Formula & Method & Remark & Estimated Tauc gap [eV] \\
\hline
amorphous Al56La22Hf22 oxide & ML-r2SCAN with HSE06's shift & a learned potential made the glass; this method failed a lab check & 5.93 \\
amorphous Mn8Te92 & ML-r2SCAN with HSE06's shift & a learned potential made the glass; this method failed a lab check & 0.53 \\
glassy SiO$_2$-P$_2$O$_5$-Li$_2$O (molar ratio 83:12.9:4.1) & ML-r2SCAN with HSE06's shift & a learned potential made the glass; this method failed a lab check & 7.71 \\
glassy B$_{0.73}$Te$_{0.18}$Al$_{0.09}$O$_{0.64}$N$_{0.64}$ & ML-r2SCAN with HSE06's shift & a learned potential made the glass; this method failed a lab check & 3.42 \\
glassy Nb$_2$O$_5$-Bi$_2$O$_3$ (molar ratio 51:49) & ML-r2SCAN with HSE06's shift & a learned potential made the glass; this method failed a lab check & 3.75 \\
glassy Ge$_{51}$Hf$_{49}$ & ML-r2SCAN with HSE06's shift & a learned potential made the glass; this method failed a lab check & 2.36 \\
glassy TiO$_2$/ZrO$_2$-doped HfO$_2$ (8 mol% TiO$_2$ and 3 mol% ZrO$_2$) & ML-r2SCAN with HSE06's shift & a learned potential made the glass; this method failed a lab check & 4.49 \\
amorphous Si67N26Y7 oxynitride with 20% N & ML-r2SCAN with HSE06's shift & a learned potential made the glass; this method failed a lab check & 4.98 \\
glassy ZrO$_{1.13}$N$_{0.58}$ & ML-r2SCAN with HSE06's shift & a learned potential made the glass; this method failed a lab check & 3.25 \\
amorphous Sn71Ga19Zn10 oxide & ML-r2SCAN with HSE06's shift & a learned potential made the glass; this method failed a lab check & 2.28 \\
glassy Ta$_2$O$_5$-WO$_3$ (molar ratio 58.7:41.3) & ML-r2SCAN with HSE06's shift & a learned potential made the glass; this method failed a lab check & 4.21 \\
glassy ZrO$_2$-Ga$_2$O$_3$-TiO$_2$ (molar ratio 52.1:21.2:26.7) & ML-r2SCAN with HSE06's shift & a learned potential made the glass; this method failed a lab check & 4.43 \\